Formula  Space group  Theory  Refractive index at 589 nm (across c)
trigonal K<sub>3</sub>ScS<sub>3</sub>  P-31m  ML-r2SCAN shifted to the HSE06 gap  2.00
tetragonal MnYO<sub>4</sub>  I4<sub>1</sub>/amd  ML-r2SCAN+U shifted to the HSE06 gap  2.08
rhombohedral Pb<sub>2</sub>LiNaBr<sub>6</sub>  R3  ML-r2SCAN shifted to the HSE06 gap + SOC  2.24
trigonal Nd<sub>2</sub>OS<sub>2</sub>  P-3m1  ML-r2SCAN+rVV10 shifted to the HSE06 gap  2.49
rhombohedral PbCsP  R3m  ML-r2SCAN shifted to the HSE06 gap + SOC  3.80
Ba2CaHPt2I9  No. 129  ML-r2SCAN shifted to the HSE06 gap + SOC  2.37
trigonal MoGd<sub>2</sub>Sr<sub>3</sub>O<sub>9</sub>  P-3m1  ML-r2SCAN shifted to the HSE06 gap  2.14
BaW4O8(FeO4)2  I-42m  ML-r2SCAN+U shifted to the HSE06 gap  2.06
rhombohedral TaNaO<sub>3</sub>  R3c  ML-r2SCAN shifted to the HSE06 gap  2.12
rhombohedral PbMnC<sub>2</sub>O<sub>6</sub>  R-3  ML-r2SCAN shifted to the HSE06 gap + SOC  1.99
trigonal CaInScBr<sub>6</sub>  P312  ML-r2SCAN+rVV10 shifted to the HSE06 gap  2.04
rhombohedral CaF<sub>4</sub>  R-3m  ML-r2SCAN shifted to the HSE06 gap  1.68